About these data: all values are estimated by a machine-learned model of the named method and are neither calculated nor measured. Some random noise has been added.

The ML-predicted DFT-HSE06 value of the pair binding energy (isolated defects minus complex) for neutral pair from neutral constituents for the Au_Sn–Cu_i complex in α-SnO (No. 129) is 0.78 eV.
Question: For the ruthenium-gold pair (Ru_i–Au_i) in cubic Sc2O3 (Ia-3), what is the Eb (positive means attraction) for neutral defects in ML-predicted DFT-HSE06? Answer: 2.87 eV.
For the binding energy for neutral pair from neutral constituents (energy released on pairing) for the V_{O}-Mo_{Al} associate in rhombohedral perovskite lanthanum aluminum oxide, the ML-predicted DFT-HSE06 value is 0.36 eV.
For the Eb for neutral defects (positive means attraction) of the vacancy–boron complex (V(La)–Bᵢ) in rhombohedral AlLaO₃, ML-predicted DFT-HSE06 yields 7.9 eV.
Modelling P on Ga's site next to Ru on Ga's site in zinc-blende GaSb (F-43m) with ML-predicted DFT-HSE06, one finds that the binding energy (positive if they attract) (between neutral defects) is about 0.7 eV.
Density functional theory with ML-predicted DFT-HSE06 puts the pair binding energy (energy cost of separating the pair) for neutral defects for a pair made of Ga incorporated on the Zn sublattice and vanadium incorporated on the Zn sublattice in B4 ZnO at 0.42 eV.
This section concerns Si replacing O paired with La replacing Ga in beta-gallium sesquioxide, whose complex binding energy (neutral pair from neutral constituents, energy cost of separating the pair) in ML-predicted DFT-HSE06 is -0.3 eV.
Next is the tellurium-selenium pair (Te_S–Se_S) in tungstenite (WS₂) (P6₃/mmc, hexagonal), where ML-predicted DFT-HSE06 puts the binding energy for neutral pair from neutral constituents (isolated defects minus complex) at about 0.5 eV.
Using ML-predicted DFT-HSE06, we find that the binding energy (positive if they attract) (between neutral defects) for Fe on the Ge site neighboring Br on the O site (Fe_Ge–Br_O) in quartz-type germania is 4.5 eV.
Modelling an added chromium atom on top of the layer and one iron atom in place of a host W atom side by side in WSe2 monolayer with ML-predicted DFT-HSE06, one finds that the neutral complex binding energy is about 3.3 eV.
What does ML-predicted DFT-HSE06 give for the E_bind (> 0 is attractive) for neutral defects of a substitutional indium impurity at the boron site complexed with a substitutional silicon impurity at the boron site in zinc-blende BN? about 0.7 eV.
ML-predicted DFT-HSE06 | N on Te's site next to interstitial Co in ZnTe (F-43m) | E_bind for neutral pair from neutral constituents (energy released on pairing) | 2.0 eV
Here the pairing energy (positive = bound) for neutral pair from neutral constituents for a Se–H defect pair (Se_O–Hᵢ) in alpha-alumina is given by ML-predicted DFT-HSE06 as -0.3 eV.
The short answer is that the ML-predicted DFT-HSE06 binding energy of the complex (neutral defects, energy cost of separating the pair) for the Bi(Sn)–V(O) pair in rutile tin(IV) oxide is about 1.4 eV.
